Machine-learning estimates, not calculations

Crystal & System & Theory & Remark & Result \\
\hline
m-hafnia & Sn substituting for Hf adjacent to Se substituting for O & ML-HSE & shallow levels aren't counted & charge-state transition level (6+/4+) under the CBM 4.99 eV \\
4H-silicon carbide & interstitial Li adjacent to interstitial Li & surrogate HSE & shallow levels aren't counted & charge-state transition level (2+/0) under the CBM 0.81 eV \\